Estimates for ideal, clean interfaces

BaZrO3(100) deposited on CuGaO2(01-12) was studied in surrogate r²SCAN+rVV10, where its ideal work of separation (W_sep) equals 1.57 J/m2.
Within surrogate r²SCAN+rVV10, Pnnm NiSb2(010) on P-3m1 Ba5Ta4O15(0001) (remark: this method failed a lab check: work of separation) is found to have an ideal work of separation (W_sep) of 0.4 J/m2.
Within surrogate r²SCAN+rVV10, KErS2(0001) deposited on La2GeI2(0001) is found to have an ideal work of separation (W_sep) of 0.24 J/m2.
LaCuO3(11-20) deposited on Zr5Te4(100) was studied in surrogate r²SCAN+rVV10, where its ideal work of separation (W_sep) equals 3.65 J/m2.
Within surrogate r²SCAN+rVV10, Pm-3m YAg(111) on Pm-3m HoHg(100) is found to have an ideal work of separation (W_sep) of 2.46 J/m2.
Ba3MgNb2O9(01-11) deposited on orthorhombic perovskite BaTiO3(100) was studied in surrogate r²SCAN+rVV10, where its ideal work of separation (W_sep) equals 2.87 J/m2.
Zn(10-10) deposited on CuInTe2(103) was studied in surrogate r²SCAN+rVV10 (remark: this method failed a lab check: work of separation), where its ideal work of separation (W_sep) equals 0.87 J/m2.
YCu5(10-10) deposited on GaSe(0001) [P6_3/mmc] was studied in surrogate r²SCAN+rVV10 (remark: this method failed a lab check: work of separation), where its ideal work of separation (W_sep) equals 0.78 J/m2.
Within surrogate r²SCAN+rVV10, YCu5(11-21) deposited on PtIn2(110) is found to have an ideal work of separation (W_sep) of 2.42 J/m2.
Within surrogate r²SCAN+rVV10, Pnma IrGe(001) on Fm-3m RbBr(100) (remark: this method failed a lab check: work of separation) is found to have an ideal work of separation (W_sep) of 0.37 J/m2.
RbCl(100) deposited on Er2O2Se(0001) was studied in surrogate r²SCAN+rVV10, where its ideal work of separation (W_sep) equals 0.27 J/m2.
Within surrogate r²SCAN+rVV10, YbIn(100) deposited on Zr3Si(110) is found to have an ideal work of separation (W_sep) of 3.04 J/m2.